Values estimated by a neural network for possibly hypothetical materials (not simulated directly)

According to ML-r2SCAN+rVV10, a-Ge₀.₅₉Te₀.₁₅As₀.₁₄Se₀.₁₂ (remark: a learned potential made the glass) has an energy of formation ΔEf of 0.08 eV atom⁻¹.

At the ML-r²SCAN level, La₀.₆₇P₀.₂₆Sc₀.₀₇ metallic glass (remark: a learned potential made the glass) shows an energy of formation ΔEf of -0.73 eV atom⁻¹.

According to ML-r²SCAN, amorphous Fe88Ni10Zr2 (remark: a learned potential made the glass) has an energy of formation ΔEf of 0.09 eV atom⁻¹.

At the ML-r2SCAN+rVV10 level, amorphous silicon-carbon-nitrogen-hydrogen (27 at.% Si, 21 at.% C, 23 at.% N and 29 at.% H, mass density 2.561 g cm⁻³) (remark: a learned potential made the glass) shows an energy of formation ΔEf of -0.39 eV atom⁻¹.

At the ML-r2SCAN+rVV10 level, amorphous Si47Te26Se27 (remark: a learned potential made the glass) shows an energy of formation ΔEf of -0.10 eV atom⁻¹.

According to ML-r2SCAN+rVV10, amorphous Co75Hf13Nb12 oxide (remark: a learned potential made the glass) has an energy of formation ΔEf of -2.21 eV atom⁻¹.

According to ML-r²SCAN, Ti₀.₆₁Si₀.₂₁B₀.₁₈ metallic glass (remark: a learned potential made the glass) has an energy of formation ΔEf of -0.44 eV atom⁻¹.

At the ML-r2SCAN+rVV10 level, a-Ga₀.₄₈Si₀.₄₃Hf₀.₀₉O₁.₇₆ (remark: a learned potential made the glass) shows an energy of formation ΔEf of -2.57 eV atom⁻¹.

At the ML-r2SCAN+rVV10 level, a-Si₀.₅₃B₀.₃₄Al₀.₁₃O₁.₇₇ (remark: a learned potential made the glass) shows an energy of formation ΔEf of -2.84 eV atom⁻¹.

According to ML-r2SCAN+rVV10, a-Ta₀.₅₇Nb₀.₃₁Ge₀.₁₂O₂.₄₄ (remark: a learned potential made the glass) has an energy of formation ΔEf of -2.83 eV atom⁻¹.

At the ML-r2SCAN+rVV10 level, a-SnGaInOx (Sn:Ga:In = 77:11:12) (remark: a learned potential made the glass) shows an energy of formation ΔEf of -1.76 eV atom⁻¹.

At the ML-r2SCAN+rVV10 level, a-W₀.₆₂Hf₀.₃₈O₂.₆₂ (remark: a learned potential made the glass) shows an energy of formation ΔEf of -2.71 eV atom⁻¹.